ML-DFT-r2SCAN predicts that Al<sub>3</sub>Hf(111) surface (space group Pm-3m, no. 221) has a work function φ of 4.40 eV.